# Neural-network predictions for real and hypothetical materials

ML-r2SCAN run on UAm2Te2S in P-1, #2 finished: predicted fundamental gap including spin–orbit effects = 0.00 eV
ML-HSE06 run on Co2Po3 in Pbca, #61 finished: predicted fundamental gap including spin–orbit effects = 0.00 eV
ML-r2SCAN run on GaPt9Ca2 in P-1, #2 finished: predicted fundamental gap including spin–orbit effects = 0.00 eV
ML-HSE06 run on Cs2PbZr in Ibca finished: predicted fundamental gap including spin–orbit effects = 0.63 eV
ML-r2SCAN run on ZrMgS3 in R-3, #148 finished: predicted fundamental gap including spin–orbit effects = 1.95 eV
ML-r2SCAN run on ScGaCo4Pt2 in P-6m2, #187 finished: predicted fundamental gap including spin–orbit effects = 0.00 eV
ML-r2SCANh run on Rb2ZnCdGeTe5 in R3m, #160 finished: predicted fundamental gap including spin–orbit effects = 0.82 eV
ML-r2SCAN+rVV10 run on Mg2Rb2Te2S in Cm, #8 finished: predicted fundamental gap including spin–orbit effects = 2.74 eV
ML-HSE06 run on TiMg3O3N in P4/mmm, #123 finished: predicted fundamental gap including spin–orbit effects = 0.69 eV
ML-r2SCAN+U run on Pb2Hg2PuO8 in C2/m, #12 finished: predicted fundamental gap including spin–orbit effects = 1.01 eV
ML-r2SCAN+U+rVV10 run on Se3AgMn2Cl9 in P-3m1, #164 finished: predicted fundamental gap including spin–orbit effects = 0.08 eV
ML-HSE06+D3 run on HgAg2SiO2Se2 in C2, #5 finished: predicted fundamental gap including spin–orbit effects = 1.24 eV
ML-HSEsol run on HgTa4O11 in Ima2 finished: predicted fundamental gap including spin–orbit effects = 4.10 eV
ML-HSE06 run on Ti2PtSr4O10 in Cmce, #64 finished: predicted fundamental gap including spin–orbit effects = 3.28 eV
ML-HSE06 run on CaMo6Se4S4 in P-6 finished: predicted fundamental gap including spin–orbit effects = 0.51 eV
ML-r2SCAN run on Ga12CoSc4 in Im-3m, #229 finished: predicted fundamental gap including spin–orbit effects = 0.00 eV
ML-r2SCAN run on ordered Na2TcMo0.25W0.75N4 in Cmm2, #35 finished: predicted fundamental gap including spin–orbit effects = 0.49 eV
ML-r2SCAN run on PtIn9Sc5La3 in Pmma, #51 finished: predicted fundamental gap including spin–orbit effects = 0.00 eV
ML-HSE06 run on RbB3O5 in C2/c, #15 finished: predicted fundamental gap including spin–orbit effects = 7.54 eV
ML-r2SCAN+rVV10 run on Ac2GeI2 in P-3m1 finished: predicted fundamental gap including spin–orbit effects = 0.56 eV
ML-r2SCAN run on CaAs2Se4 in Pc, #7 finished: predicted fundamental gap including spin–orbit effects = 1.01 eV
ML-HSEsol run on Rb10As2S8BrCl3 in Cm finished: predicted fundamental gap including spin–orbit effects = 3.43 eV
ML-r2SCAN run on Ir5ScY4 in P4/mmm, #123 finished: predicted fundamental gap including spin–orbit effects = 0.00 eV
ML-r2SCAN+rVV10 run on HfPbF6 in P-1, #2 finished: predicted fundamental gap including spin–orbit effects = 5.37 eV